Estimated by a model fitted to DFT

compound & theory & remark & result \\
\hline
CuMnAs(100) (P4/nmm) with a Nb3Au(111) (Pm-3n) overlayer & ML-predicted r2SCAN+rVV10 & - & separation work 3.25 J/m² \\
RbDyS2(10-11) (R-3m) with an Ir(111) (Fm-3m) overlayer & ML-predicted r2SCAN+rVV10 & this method failed a lab check: work of separation & separation work 1.23 J/m² \\
Li(110)/Sc2O3(110) stack & ML-predicted r2SCAN+rVV10 & this method failed a lab check: a work of adhesion's change between two substrates & ideal work of separation (W_sep) 1.22 J/m² \\
I4/mmm NbGa3(112) on P21/m ZrSe3(001) & ML-predicted r2SCAN+rVV10 & this method failed a lab check: work of separation & separation work 0.84 J/m² \\